# ML estimates (not simulated directly)

ML-HSE06 run on rhombohedral AgBiSe2 in R-3m, point defect Cu_i (remark: further charges may be stable) finished: (+1/0) thermodynamic transition level above the valence band edge = 0.67 eV
ML-r²SCAN+rVV10 run on tetragonal Rb2Mg9Te11 in P-4m2 (remark: without LO-TO splitting) finished: highest optical phonon frequency at Γ = 325 cm^-1